Note: every value here is a machine-learned estimate of the named method's result; none was calculated or measured. Some random noise has been added.

The predicted binding energy (positive if they attract) (between neutral defects) for a nearest-neighbor Sb_{P}–C_{i} pair in 3C-GaP, using ML-estimated HSE, is 0.14 eV.
Note that the ML-estimated HSE binding energy (positive if they attract) (between neutral defects) for Sb on Se's site next to interstitial vanadium in 2H-WSe2 (P63/mmc) is 1.1 eV.
Within ML-estimated HSE, the binding energy (positive if they attract) (between neutral defects) for a V(Sc)-Cu(Sc) pair in cubic scandium oxide (Ia-3, #206) comes to -0.1 eV.
In this work, the binding energy E_b (neutral pair from neutral constituents, energy released on pairing) for Ga at the In position paired with Sb at the O position in cubic In2O3 at the ML-estimated HSE level is about 0.3 eV.
If ML-estimated HSE is used for a defect pair of a native titanium interstitial and bromine at the oxygen position in rutile O2Ti, the resulting pair binding energy (neutral defects, positive if bound) is -1.5 eV.
What does ML-estimated HSE give for the binding energy (positive if they attract) (between neutral defects) of a close oxygen Frenkel pair in beta-Ga₂O₃? 6.2 eV.
Our ML-estimated HSE estimate of the pair binding energy (energy released on pairing) for neutral defects for Ge on Cd's site next to interstitial F in zinc-blende CdTe (F-43m) is 1.58 eV.
With the ML-estimated HSE functional, the binding energy of the complex (neutral pair from neutral constituents, positive = bound) for Al at an interstitial site neighboring Ru at the Sn position in rutile tin(IV) oxide (P42/mnm, No. 136) works out to 2.7 eV.
Within ML-estimated HSE, the binding energy (positive if they attract) (between neutral defects) for P on O's site next to interstitial Ni in cubic Sc2O3 (Ia-3) comes to 4.0 eV.
If you need the neutral-pair binding energy (positive when the pair is more stable than its separate neutral parts) for a pair of adjacent defects in monolayer WSe2 comprising a vacancy on the W sublattice and the Fe-on-W substitution, ML-estimated HSE gives 0.5 eV.
The entry for Co at an interstitial site adjacent to an Y substitutional on Hf (Co$_\text{i}$–Y$_\text{Hf}$) in monoclinic HfZrO$_{4}$ (hafnium zirconium oxide) (No. 7, alloy with ordered site occupancy) records the ML-estimated HSE binding energy (positive means attraction) for neutral defects as 4.9 eV.
We consider the (Si_Hf–Pd_Hf) defect complex in HfZrO4 (hafnium zirconate) (Pc, monoclinic, modeled as an ordered alloy), for which the ML-estimated HSE pairing energy (neutral pair from neutral constituents, positive if bound) is 1.74 eV.
The ML-estimated HSE data give the binding energy of the complex for neutral defects (positive if bound) for the vacancy-gallium pair (V_Sc–Ga_Sc) in cubic Sc2O3 as -0.2 eV.
For a system consisting of the Li-O pair (Li_i–O_i) in zinc-blende cadmium telluride (F-43m), the ML-estimated HSE pairing energy for neutral pair from neutral constituents (positive means attraction) is 1.4 eV.
When Cd on the Si site paired with H on the N site in beta-Si3N4 is treated with ML-estimated HSE, the pairing energy (neutral defects, energy released on pairing) is 3.76 eV.
